Estimated by a model fitted to DFT

formula  theory  remark  result
orthorhombic GdAlO₃(100) covered by pyrochlore-type La₂Zr₂O₇(110)  ML-estimated r2SCAN+rVV10  -  work of separation (WoS) 1.2 J m⁻²
Sr(001) on VSi2(0001) (C40 structure)  ML-estimated r2SCAN+rVV10  this method has passed no lab check, and failed one on pairs that react  interfacial cleavage energy 1.4 J m⁻²
orthorhombic inverse perovskite Sr₃SiO(100) covered by hexagonal V₂AlC(0001)  ML-estimated r2SCAN+rVV10  this method failed a lab check: work of separation  work of separation (WoS) 1.4 J m⁻²
NiAl(110) deposited on ScB₂(10−11)  ML-estimated r2SCAN+rVV10  this method has passed no lab check, and failed one on pairs that react  interfacial cleavage energy 3.1 J m⁻²
cubic YSe(100) covered by hexagonal MnSb(10-11)  ML-estimated r2SCAN+rVV10  -  work of separation (WoS) 1.4 J m⁻²
rhombohedral NaN₃(01-12) covered by L12 ScRh₃(100)  ML-estimated r2SCAN+rVV10  this method failed a lab check: work of separation  work of separation (WoS) 0.9 J m⁻²
Pmn21 Cu2ZnSiS4(010) on P63/mmc Zr2N2S(0001)  ML-estimated r2SCAN+rVV10  -  work of separation (WoS) 1.1 J m⁻²
Pm-3m VIr3(100) on Fm-3m CoSi2(110)  ML-estimated r2SCAN+rVV10  -  work of separation (WoS) 5.2 J m⁻²
orthorhombic SrHfO₃(001) covered by face-centered cubic Au(110)  ML-estimated r2SCAN+rVV10  this method failed a lab check: work of separation  work of separation (WoS) 1.2 J m⁻²
Fm-3m Cu(111) on Pm-3m YMg(100)  ML-estimated r2SCAN+rVV10  -  work of separation (WoS) 2.7 J m⁻²
TiO₂(112) (I4₁/amd) covered by cubic CoGa(110)  ML-estimated r2SCAN+rVV10  this method failed a lab check: work of separation  work of separation (WoS) 0.6 J m⁻²
tetragonal WB(112) covered by CuAu-type NbIr(110)  ML-estimated r2SCAN+rVV10  -  work of separation (WoS) 5.1 J m⁻²
P63/m Ti3Se4(10-10) on P4/nmm LaOF(100)  ML-estimated r2SCAN+rVV10  this method failed a lab check: work of separation  work of separation (WoS) 1.2 J m⁻²
hexagonal AuSn(10-11) covered by cubic HfN(100)  ML-estimated r2SCAN+rVV10  -  work of separation (WoS) 2.1 J m⁻²
cubic PbS(100) covered by matlockite-type CaHBr(001)  ML-estimated r2SCAN+rVV10  -  work of separation (WoS) 0.2 J m⁻²
P4/nmm LaOF(001) on F-43m GaAs(110)  ML-estimated r2SCAN+rVV10  -  work of separation (WoS) 1 J m⁻²